Estimates, from a fitted model

# ML-estimated elastic stiffness constant C11 [gigapascals]; ML-estimated Debye temperature [K]; ML-estimated volume per atom [Å³]; ML-estimated thermal conductivity [W/(cm K)]; ML-estimated highest phonon frequency [cm⁻¹]
Fm-3m KCsCl2 is 37.2 172 35.3 0.0151 144
HfCd is 162 235 21.0 0.330 147
SrCrPbAs3O12 is 115 343 13.94 0.0171 975
EuTi0.93Nb0.07O3 is 315 525 12.06 0.0344 610
Mn0.9843Mo0.0157O is 214 500 11.07 0.074 310
PbMg0.73Nb0.27O3 is 178 361 12.87 0.0183 707
RuCoNi is 332 452 11.93 0.463 256
Ta5Pd2Ru2 is 331 275 16.17 0.133 245
CdP2Se4 is 51 175 24.7 0.0146 415
Pb3Cu2BiO6 is 104 220 16.04 0.0133 582
FePSe4 is 72 194 23.8 0.0356 467
Sc0.9Mg0.1 is 91 346 24.6 0.100 253
W3Sb6.79Te0.21 is 183 262 22.3 0.0426 234
PbMg0.5Nb0.5O3 is 177 344 12.95 0.0161 796
HoVS4 is 104 268 21.7 0.0229 469
Nb3.09Ge0.91 (Pm-3n, no. 223) is 280 303 17.24 0.134 211
Cd2S is 80 193 22.8 0.0155 228
Rb2Y2TeBr12 is 20.9 124 35.1 0.00357 223
NbMn is 286 433 14.40 0.425 244
Hf0.9La0.1O1.909 is 363 437 11.98 0.0337 759
P0.61Al0.39 is 156 519 18.07 0.068 470
PrP2PdC2 is 122 301 17.27 0.077 1341
CaIF is 66 207 25.0 0.0233 343
Ta0.03W0.97 is 518 383 15.85 1.16 235